Surrogate-model predictions

Calculations on the Ta_Al substitutional defect and O at an interstitial site on neighbouring sites in α-Al2O3 with ML-estimated HSE06 (remark: shallow levels aren't counted) yield a location of ε(-2/-4) above the valence band edge of 7.97 eV.
Calculations on the As_N-Ge_Al complex in wurtzite AlN with ML-HSE06 (remark: shallow levels aren't counted) yield a E(+1/-1) − E_VBM of 4.53 eV.
With surrogate HSE06, we obtain for substitutional Lu on the Hf site directly beside substitutional Ta on the Hf site in polar orthorhombic HfO2 (remark: shallow levels aren't counted) a thermodynamic -4/-5 level above the valence band of 5.68 eV.
Calculations on an O interstitial beside a Mn interstitial in β-Si3N4 with ML-estimated HSE06 (remark: shallow levels aren't counted) yield a location of ε(0/-1) above the valence band edge of 2.93 eV.
With estimated HSE06, we obtain for titanium on the gallium site beside barium at a gallium site in β-Ga2O3 (remark: shallow levels aren't counted) a transition level above valence band (+1/0) of 0.93 eV.
Calculations on germanium incorporated on the silicon sublattice paired with an interstitial vanadium atom in alpha-quartz O₂Si with ML-HSE (remark: shallow levels aren't counted) yield a transition level above valence band (+2/+1) of 2.84 eV.
With surrogate HSE06, we obtain for the Cl_i-F_i pair in silicon (remark: shallow levels aren't counted) a transition level for +2/0 relative to the VBM of 0.22 eV.
With ML-HSE06, we obtain for gallium at a hafnium site beside iron substituting for hafnium in Hf0.5Zr0.5O2 in hafnia's polar orthorhombic form, with Hf and Zr in alternate (001) planes (remark: shallow levels aren't counted) a location of ε(0/-1) above the valence band edge of 1.1 eV.
With ML-predicted HSE06, we obtain for a Li atom at an interstitial site beside substitutional Ni on the C sublattice in 4H-SiC (remark: shallow levels aren't counted) a 0/-1 level, VBM-referenced of 2.11 eV.
Calculations on B on In's site next to interstitial F in InGaZnO4 in P2/m (an ordered alloy) with estimated HSE06 (remark: shallow levels aren't counted) yield a ε(+1/0) above the valence band maximum of 0.84 eV.